crystal & symmetry & functional & CB1–CB2 separation within the CBM spin channel [eV] \\
\hline
Rb$_3$Mn$_8$Tl$_7$Cl$_{26}$ & Cc & ML-r²SCAN+U & 0.01 \\
CrZrSbO$_6$ & P4$_2$nm & ML-r²SCAN+U & 0.08 \\
Fe$_8$CoBi$_6$P$_2$O$_{23}$ & P2$_1$ & ML-r²SCAN+U & 0.04 \\
Mn(HSeO$_4$)$_2$ & P2$_1$/c & ML-r²SCAN+U & 0.62 \\
MgMnAu$_2$O$_6$ & C2/c & ML-r²SCAN+U & 0.02 \\
MnCd$_2$Ru$_6$Br$_{18}$ & P23 & ML-r²SCAN+rVV10 & 0.01 \\
Hf$_5$Th$_{10}$NiO$_{32}$ & Cc & ML-r²SCAN+U & 0.49 \\
Cs$_2$Pd$_3$NpSe$_6$ & Fmmm & ML-r²SCAN+rVV10 & 0.07 \\
Eu2MnI6 & P-31m & ML-r²SCAN+U+rVV10 & 0.09 \\
NpOBr & P4/nmm & ML-r2SCAN & 0.02 \\
Cs$_3$Eu$_2$I$_2$H$_5$ & I4/mmm & ML-r²SCAN+rVV10 & 0.16 \\
NaUO$_6$ & R-3 & ML-r²SCAN+rVV10 & 0.04 \\